Here, Cu1 Mg1 O4 Si1 (Fd-3m, #227) has an ML-estimated lattice constant a of 8.98 ångströms.
# ML-estimated band gap of Cs₀.₇₅HoK₀.₂₅O₂: 4.51 eV
Regarding As3 Ca1 Cd2 Cr3 Sb2, its ML-estimated thermal conductivity is 2.8 W/mK.
Subject: SbP2SeBr10N3 ML-estimated volume per atom V₀
Hi, the value is 30.8 Å³.
Using Rb₂Pt₀.₉₄Zn₀.₀₆I₆? Its ML-estimated minimum direct gap is 0.62 eV.
Cu6 Ge3 In2 Se12 / ML-estimated bandgap / 1.0 eV
Typical ML-estimated room-temperature thermal conductivity of Br13 Cs3 Eu2 Ho2: 0.008 W/(cm K)
ML-estimated forbidden gap (O3 Pb1 Zn1): 2.70 eV
HfSi0.2425C0.7275 has an ML-estimated bulk modulus of approximately 210 GPa.
Ag0.65Bi0.45I0.6Br1.4 datasheet
ML-estimated forbidden gap (typ.): 2.6 eV
The ML-estimated formation enthalpy characteristic of KCl0.9Br0.1 is -2.2 eV/atom.
Re: ML-estimated band gap E_g of Ag2BeGeSe3.4S0.6
It's 1.6 electron volts.
Nominal ML-estimated bandgap of Bi2 Ge1 Se4: 0.41 eV